Neural-network predictions for known or invented materials:

ML-r²SCAN gives SrMg2NiGa [I4mm] an Im ε_inter at ħω = 3 eV of 7.9.

ML-r²SCAN gives tetragonal Pd4YSi3 [P4/mmm] an Im ε_inter at ħω = 3 eV of 7.38.

ML-r²SCAN predicts that orthorhombic NiAlAg2 [Imm2] has an Im ε_inter at ħω = 3 eV of 10.7.

ML-r²SCAN predicts that BaScGaFe2 [P4/m] has an Im ε_inter at ħω = 3 eV of 11.4.